Crystal; Space group; Case; Method; Remark; Result
CoSb2F12; P-1; -; ML-r²SCAN+U and HSE06; -; ion-clamped dielectric constant 2.17
Al2BN3; Cmc21; native boron interstitial, in the growth environment that most promotes this defect; ML-r²SCAN with HSE06 band edges; further charges may be stable; formation energy (E_F = E_g/2) 4.88 eV
Rb4LaBi(IO3)10; C2; interstitial hydrogen, in the growth environment that most promotes this defect; ML-r²SCAN+rVV10 with HSE06 band edges; further charges may be stable; formation energy (E_F = E_g/2) 0.64 eV
Ti2AgCrRu8; R3m; -; ML-r²SCAN; -; predicted band gap 0.00 eV
Y6RhS5; C2/m; (100) surface; ML-r²SCAN; -; vacuum work function 2.88 eV
Ba3Sc2Po5Te; P4/mmm; V_Po migration, ion charge: -2, path: the easiest; ML-HSE06 on a learned potential's paths; -; migration barrier E_m 0.98 eV
Sr3CaNi2; C2/m; -; ML-r²SCAN+rVV10; -; Drude plasma energy ħΩ_p 2.15 eV
CuSi2O5; C2/m; V_O migration, ion charge: -2, path: the easiest; ML-r²SCAN on a learned potential's paths; -; migration barrier E_m 0.94 eV
Mo7B2; Cmmm; -; ML-r²SCAN; -; formation energy -0.17 eV atom⁻¹
junction between Sn0.78125Ge0.21875 and Si (substrate: Si(001)); -; -; ML-HSE06+SOC; this method failed a lab check; ΔE_v (Sn0.78125Ge0.21875 relative to Si) 1.42 eV
Rb2PaNpO6; Pm; -; ML-r²SCAN; -; predicted band gap 0.96 eV
La6O5F8; P1; -; ML-r²SCAN; -; bulk modulus B_0 105 GPa